The numbers that follow are not calculations or measurements: all are machine-learned estimates of what the specified method would give. Some random noise has been added.

For the interface between iridium(111) and B-type pentoxide-structured niobium pentoxide (110) containing O at 1/3 monolayer coverage (remark: this method failed a lab check: a work of adhesion's change between two substrates), the relaxed work of separation (impurity left on the energetically preferred surface) at the surrogate r2SCAN+rVV10 level of theory is 0.7 J/m2.
[surrogate r2SCAN+rVV10] The film-substrate work of separation (including relaxation, with the impurity remaining on the surface where it is more stable) for rhodium(001) in contact with rhombohedral trifluoride-structured aluminum fluoride (10$\bar{1}$0) across an interface containing 0.88 ML of Cl (remark: this method failed a lab check: a work of adhesion's change between two substrates) is 0.3 J/m2.
The table lists the surrogate r2SCAN+rVV10 relaxed film-substrate work of separation for CuZn(110) deposited over 6.1e14 Cl atoms per square centimetre on N-ended tantalum nitride (0001) (tungsten carbide type) (remark: this method has passed no lab check, and failed one on pairs that react) as 0.72 J/m2.
Property: work of separation (relaxed, with the impurity staying on whichever surface gives the lower energy); system: zirconia(110) (polar orthorhombic hafnia type) coated with gallium(010), with 1.08 ML of F at the boundary (remark: not checked against measurements); surrogate r²SCAN value: about 1.6 J/m2.
The predicted separation energy per unit area (after relaxation, impurity kept on the side that minimizes the energy) for an overlayer of ruthenium(0001) on hafnium oxide (001) (baddeleyite type) with a sheet density of 2.5e14 Cl atoms per cm² at the buried interface (remark: not checked against measurements), using surrogate r²SCAN, is 0.12 J/m2.
The surrogate r2SCAN+rVV10 result for the film-substrate work of separation (including relaxation, with the impurity remaining on the surface where it is more stable) of tantalum(110) in contact with hafnium oxide (101) (tetragonal zirconia type) across an interface containing 13.4 H atoms per square nanometre (remark: this method failed a lab check: a work of adhesion's change between two substrates) is 0.91 J/m2.
